Compound; Symmetry; Case; Theory; Remark; Result
amorphous Si74Ta19Al7 oxynitride with 20% N; -; -; an ML model of a learned potential; -; density 3.48 g/cm³
interface of β-Al0.75In0.5Ga0.75O3 with β-(InxGa1−x)2O3 (x = 0.125) (substrate: β-Ga2O3(010)); -; -; an ML model of a dielectric-dependent hybrid + SOC; this method failed a lab check; hole barrier from the first layer into the second 0.08 eV
MgAu3Al5; #129; -; ML-r²SCAN; -; resistivity at 300 K 10.8 μΩ cm
Ba2SeS6; #2; O_S defect, in the growth limit that most favours this defect; ML-r2SCAN+rVV10 with HSE06 band edges; further charges may be stable; formation energy with Fermi level in mid gap 1.16 eV
fcc Al; -; dilute-limit Y incorporation; ML-r²SCAN; -; heat of solution from its element -0.67 eV
CeFe4P12; #204; -; ML-r²SCAN; -; static dielectric constant 39.6
Be4PoLa3; #31; (110)-oriented surface; ML-r2SCAN+rVV10; -; surface energy 0.86 J/m2
HgAsSeO6; Pca21; -; ML-r²SCAN; -; hole mass 3.01 m_e
ordered BaPd3In0.5Ga0.5; #148; -; ML-r²SCAN; -; shear modulus 20.4 GPa
C11H20I3NO3; P21; -; ML-r2SCAN+rVV10; -; electron effective mass 6.5 m_e
Sm2VO5; #6; vacancy-mediated Sm self-diffusion, ion charge: 3, path: the easiest; ML-r2SCAN+U on a learned potential's paths; -; migration barrier 2.28 eV
Ca3CoMnO6; #167; S_O defect; ML-r2SCAN with HSE06 band edges; further charges may be stable; transition level above valence band (+1/0) 0.86 eV